Task: estimate the ML-r²SCAN+U+rVV10 shifted to the HSE06 gap result for CaI2F12 in P-1.
Answer: E_onset (direct absorption, α = 1/μm) 6.0 eV

Q: What does ML-r²SCAN shifted to the HSE06 gap give for C7H4N2O2S2 in P21/c?
A: The E_onset (direct absorption, α = 1/μm) is 2.5 eV.

Q: What does ML-r²SCAN+rVV10 shifted to the HSE06 gap give for PtC10N2H8Cl4 in P-1?
A: The E_onset (direct absorption, α = 1/μm) is 3.8 eV.

Q: What does ML-r²SCAN+rVV10 shifted to the HSE06 gap give for LaYSbBr3N10 in P21?
A: The E_onset (direct absorption, α = 1/μm) is 3.7 eV.

Q: What does ML-r²SCAN shifted to the HSE06 gap give for hexagonal Sr₂Pb₂YAg₃O₈ in P6₃/m?
A: The E_onset (direct absorption, α = 1/μm) is 2.2 eV.

Task: estimate the ML-r²SCAN shifted to the HSE06 gap result for tetragonal Cu₂Ag₂GeP₈ in I4₁/a.
Answer: E_onset (direct absorption, α = 1/μm) 1.9 eV

Q: What does ML-r²SCAN+U shifted to the HSE06 gap give for Li3Mn3Ti2O10 in P-1?
A: The E_onset (direct absorption, α = 1/μm) is 3.0 eV.

Task: estimate the ML-r²SCAN shifted to the HSE06 gap result for SrAl2O4 in Pnma.
Answer: E_onset (direct absorption, α = 1/μm) 6.6 eV

Q: What does ML-r²SCAN+U shifted to the HSE06 gap give for monoclinic Mg₄NiO₅ in P2/m?
A: The E_onset (direct absorption, α = 1/μm) is 5.6 eV.

Q: What does ML-r²SCAN shifted to the HSE06 gap give for orthorhombic Ba₂HgF₆ in Immm?
A: The E_onset (direct absorption, α = 1/μm) is 5.6 eV.

Q: What does ML-r²SCAN shifted to the HSE06 gap + SOC give for YBiO2Br2 in P-4m2?
A: The E_onset (direct absorption, α = 1/μm) is 3.2 eV.

Task: estimate the ML-r²SCAN+rVV10 shifted to the HSE06 gap result for triclinic Cs₅Al₁₀V₂Ga₃Cl₄₀ in P-1.
Answer: E_onset (direct absorption, α = 1/μm) 4.4 eV